Calculated results with some random noise added

[approximate HSE06] 4H-SiC, nearest-neighbour pair of Si on the C sublattice and Ga substituting for Si (remark: Ga_Si–Si_C can rearrange into a lower defect): ε(0/-1) above the valence band maximum = 1.16 eV